trigonal CaZn2Sb2 in P-3m1, no. 164, calcium-site lithium / ML-HSE06 (remark: further charges may be stable) / (0/−1) level relative to the valence band maximum: 0.01 eV
orthorhombic Au2O(SeO3)2 in Pba2, no. 32, hydrogen at an interstitial site / ML-HSE06 (remark: further charges may be stable) / (0/−1) level relative to the valence band maximum: 2.56 eV
FeSi3P5 in P1, interstitial P / ML-r²SCAN+rVV10 with HSE06 band edges (remark: further charges may be stable) / (0/−1) level relative to the valence band maximum: 1.07 eV
tetragonal Ti2FePtSb2 in I-42d, no. 122, antimony-site germanium / ML-r²SCAN with HSE06 band edges (remark: further charges may be stable) / (0/−1) level relative to the valence band maximum: 0.08 eV
rhombohedral Cu3SrZn2W2O12 in R3m, no. 160, hydrogen at an interstitial site / ML-HSE06 (remark: further charges may be stable) / (0/−1) level relative to the valence band maximum: 3.22 eV
Ag2MgSnS4 in I-4, Co on S's site / ML-DD-RSH-CAM (remark: further charges may be stable) / (0/−1) level relative to the valence band maximum: 2.35 eV
orthorhombic Sr4In3S2BrF6 in Pbca, no. 61, interstitial fluorine / ML-r²SCAN with HSE06 band edges (remark: further charges may be stable) / (0/−1) level relative to the valence band maximum: 0.50 eV
rhombohedral NiCrO3 in R-3, no. 148, chromium-site aluminum / ML-r²SCAN with HSE06 band edges (remark: further charges may be stable) / (0/−1) level relative to the valence band maximum: 0.47 eV
tetragonal Be3Si17Ge10As10 in I-42d, no. 122, interstitial arsenic / ML-HSE06 (remark: further charges may be stable) / (0/−1) level relative to the valence band maximum: 0.67 eV
trigonal SrSnCF10 in P3m1, no. 156, interstitial fluorine / ML-r²SCAN with HSE06 band edges (remark: further charges may be stable) / (0/−1) level relative to the valence band maximum: 2.73 eV
GaTaO4 in I41md, Ta on Ga's site / ML-r²SCAN with HSE06 band edges (remark: further charges may be stable) / (0/−1) level relative to the valence band maximum: 3.90 eV
rhombohedral HgIn4As4Te in R3m, no. 160, indium-site iron / ML-HSE06 (remark: further charges may be stable) / (0/−1) level relative to the valence band maximum: 0.10 eV